Rough figures, taken from calculations and perturbed at random

With approximate HSE, we obtain for F on O's site next to a vacancy of O in anatase TiO2 [I41/amd] a pairing energy (neutral pair from neutral constituents, positive if bound) of -0.05 eV.
Calculations on the C_Al–Ga_Al center in corundum (Al2O3) with approximate HSE yield a pairing energy (C_Al^{+} + Ga_Al^{0} → (C_Al-Ga_Al)^{+}, positive if bound) of 0.18 eV.
With approximate HSE, we obtain for the C_O–C_O center in β-Ga2O3 a transition level ε(−/+) measured from the VBM of 2.72 eV.
With approximate HSE, we obtain for the Cl_O–Y_Zr center in monoclinic ZrO2 (remark: the host may rearrange around Cl_O–Y_Zr(+2)) a transition level ε(2+/4+) measured from the VBM of 0.15 eV.
With approximate HSE, we obtain for the Ba_Hf–H_i center in monoclinic HfO2 a pairing energy (Ba_Hf^{2-} + H_i^{-} → (Ba_Hf-H_i)^{3-}, positive if bound) of 0.29 eV.
With approximate r²SCAN, we obtain for diffusion of interstitial C in wurtzite AlN (2+ charge state) a migration energy for two-dimensional diffusion in the (0 0 1) plane of 0.93 eV.